ML estimates for possibly hypothetical materials (not simulated directly)

When Ba3Sc2WO9 (P-3m1, no. 164) is calculated with ML-r2SCAN meta-GGA (remark: without LO-TO splitting), the highest-frequency Γ mode without LO–TO splitting is 822 1/cm.
When Ca6Mg2N (I4/m, no. 87) is calculated with ML-r2SCAN meta-GGA (remark: without LO-TO splitting), the highest-frequency Γ mode without LO–TO splitting is 360 1/cm.
When Li2PdP2Se7 (P63/mmc, no. 194) is calculated with ML-r2SCAN meta-GGA (remark: without LO-TO splitting), the highest-frequency Γ mode without LO–TO splitting is 517 1/cm.
We ran ML-r2SCAN meta-GGA on RbLi3PbO4 (P-1) (remark: without LO-TO splitting) and found that its highest-frequency Γ mode without LO–TO splitting is 638 1/cm.
We ran ML-r2SCAN meta-GGA on Ag4HfSe4 (I-42m, no. 121) (remark: without LO-TO splitting) and found that its highest-frequency Γ mode without LO–TO splitting is 239 1/cm.
When MoC (Cmcm, no. 63) is calculated with ML-r2SCAN meta-GGA (remark: without LO-TO splitting), the highest-frequency Γ mode without LO–TO splitting is 705 1/cm.
When LiHgBS3 (Cc, no. 9) is calculated with ML-r2SCAN meta-GGA (remark: without LO-TO splitting), the highest-frequency Γ mode without LO–TO splitting is 815 1/cm.
When Tl3RhF6 (Fm-3m) is calculated with ML-r2SCAN+rVV10 (remark: without LO-TO splitting), the highest-frequency Γ mode without LO–TO splitting is 550 1/cm.
When Mg3TiNi9AsO19 (Imm2, no. 44) is calculated with ML-r2SCAN+U (remark: without LO-TO splitting), the highest-frequency Γ mode without LO–TO splitting is 723 1/cm.
We ran ML-r2SCAN+U on NiGaF6 (R-3, no. 148) (remark: without LO-TO splitting) and found that its highest-frequency Γ mode without LO–TO splitting is 619 1/cm.
We ran ML-r2SCAN meta-GGA on RbScPb (P4/nmm, no. 129) (remark: without LO-TO splitting) and found that its highest-frequency Γ mode without LO–TO splitting is 220 1/cm.
We ran ML-r2SCAN meta-GGA on CsAu2Bi2 (C2/m, no. 12) (remark: without LO-TO splitting) and found that its highest-frequency Γ mode without LO–TO splitting is 142 1/cm.
We ran ML-HSEsol on CsKGe6S13 (P1) (remark: without LO-TO splitting) and found that its highest-frequency Γ mode without LO–TO splitting is 472 1/cm.
We ran ML-r2SCAN meta-GGA on PdGeS3 (C2/m, no. 12) (remark: without LO-TO splitting) and found that its highest-frequency Γ mode without LO–TO splitting is 432 1/cm.
When PtWO4 (Pbam, no. 55) is calculated with ML-r2SCAN meta-GGA (remark: without LO-TO splitting), the highest-frequency Γ mode without LO–TO splitting is 883 1/cm.
When LaAu2SiSe4 (I222, no. 23) is calculated with ML-r2SCAN+rVV10 (remark: without LO-TO splitting), the highest-frequency Γ mode without LO–TO splitting is 426 1/cm.